Estimates from a network trained on simulations for known or invented materials

[ML-r2SCAN] Gd2NpBi4 (Pbam): cohesive energy (E_coh) = 3.9 eV/atom
[ML-r²SCAN+rVV10] InSr2Ge4Te8 (P-1): cohesive energy (E_coh) = 3.4 eV/atom
[ML-r2SCAN] Sc3V2Sn2AuO9 (P2_1/c): cohesive energy (E_coh) = 6.0 eV/atom
[ML-r2SCAN] BT2 (BaTi2O5) (C2): cohesive energy (E_coh) = 6.6 eV/atom
[ML-r2SCAN] LaTeO3 (Pm-3m): cohesive energy (E_coh) = 5.0 eV/atom
[ML-r²SCAN+rVV10] CuBH30CN17O16 (R-3): cohesive energy (E_coh) = 3.7 eV/atom
[ML-r²SCAN+rVV10] K4P2PdPbO9 (Pmm2): cohesive energy (E_coh) = 4.7 eV/atom
[ML-r2SCAN] CaY3Si8CN13 (P3): cohesive energy (E_coh) = 6.1 eV/atom
[ML-r2SCAN] NaInSeS (R3m): cohesive energy (E_coh) = 3.3 eV/atom
[ML-r2SCAN] Li12Fe3Ge4O18 (P2/c): cohesive energy (E_coh) = 4.7 eV/atom
[ML-r2SCAN] BiSrO2F (P4mm): cohesive energy (E_coh) = 4.6 eV/atom
[ML-r2SCAN] La10Ga21Co6Rh8 (P4/nmm): cohesive energy (E_coh) = 4.5 eV/atom
[ML-r2SCAN] MoRh2Pt4 (R3m): cohesive energy (E_coh) = 5.8 eV/atom
[ML-r2SCAN] Rb2Ba6Cr2Ru2O17 (P6_3/mmc): cohesive energy (E_coh) = 5.1 eV/atom
[ML-r2SCAN] SrCa3Cu4Pd6Rh (P3m1): cohesive energy (E_coh) = 4.0 eV/atom
[ML-r2SCAN] Y3Nb3Ru10B4 (Amm2): cohesive energy (E_coh) = 6.5 eV/atom
[ML-r2SCAN] Be2TiWN4 (R3m): cohesive energy (E_coh) = 6.0 eV/atom
[ML-r²SCAN+rVV10] Pt2Y (C2/m): cohesive energy (E_coh) = 6.6 eV/atom
[ML-r2SCAN] Rb2TiMoAs4 (I-4): cohesive energy (E_coh) = 3.4 eV/atom
[ML-r2SCAN] Li6Hf4Ti2V3As15 (P-1): cohesive energy (E_coh) = 4.2 eV/atom
[ML-r²SCAN+rVV10] In2SiTe5 (C2): cohesive energy (E_coh) = 3.1 eV/atom
[ML-r2SCAN] Mg5Pd4Cu (P4/mmm): cohesive energy (E_coh) = 3.5 eV/atom
[ML-r2SCAN] Ta4Pd2Fe (Pmmm): cohesive energy (E_coh) = 6.6 eV/atom
[ML-r2SCAN] Re3Y (Pmmn): cohesive energy (E_coh) = 7.0 eV/atom
[ML-r²SCAN+rVV10] Y8Ge3O4Se (R-3m): cohesive energy (E_coh) = 6.0 eV/atom
[ML-r²SCAN+rVV10] C12H12Cl2CuF2O3 (P-1): cohesive energy (E_coh) = 4.7 eV/atom
[ML-r2SCAN] Y3Pd2Fe6 (Im-3m): cohesive energy (E_coh) = 4.6 eV/atom
[ML-r2SCAN] BaSrZnN2 (I4mm): cohesive energy (E_coh) = 3.7 eV/atom
[ML-r2SCAN] Y2Mg3Ir (P4/mmm): cohesive energy (E_coh) = 3.8 eV/atom
[ML-r2SCAN] YAu2 (Pna21): cohesive energy (E_coh) = 4.5 eV/atom
[ML-r2SCAN] PtTa2MoCr (P2_1/m): cohesive energy (E_coh) = 6.5 eV/atom
[ML-r2SCAN] Y2Ru3Si5 (Ibam): cohesive energy (E_coh) = 6.0 eV/atom